Surrogate-model predictions

| Formula | Functional | Remark | W_sep [J m⁻²] |
|---|---|---|---|
| Al(001) on ZnTiO3(10−14) (ilmenite structure) | ML-r²SCAN+rVV10 | this method failed a lab check: a work of adhesion's change between two substrates | 1.42 |